Neural-network predictions (not simulated directly):

BiGd11Te4Br6O24 (No. 9) by ML-r2SCAN -> estimated E_gap 2.75 eV
Cr4Ca2Cl5F7 (No. 136) by ML-HSE06 -> estimated E_gap 3.39 eV
InBa9Te2S7 (No. 119) by ML-r2SCAN+rVV10 -> K0 40.1 GPa
monoclinic Pd5B2(11-1) on monoclinic ZrO2(11-1) by ML-r2SCAN+rVV10 with HSE06 band edges (remark: this method failed a lab check) -> ΦBn 1.53 eV
amorphous SiO2/HfO2 with an oxide layer of 50% Sm and 50% Ge by ML-r2SCAN (remark: a learned potential made the glass; this method failed a lab check; the HfO2 is largely crystalline) -> threshold voltage shift -0.264 V
β-Al1.5Ga0.5O3/β-Al0.75In0.25GaO3 interface on a (−201) β-AlIn0.25Ga0.75O3 substrate by an ML model of a dielectric-dependent hybrid + spin-orbit coupling (remark: this method failed a lab check) -> conduction band lineup (β-Al0.75In0.25GaO3 measured from β-Al1.5Ga0.5O3) -0.69 eV
Hf(0001)/ML HfS2 junction by ML-r2SCAN+rVV10 with HSE06 band edges (remark: this method failed a lab check) -> ΦBn 0.43 eV
BaRh5P3 (P4/nmm) by ML-r2SCAN -> estimated E_gap 0.00 eV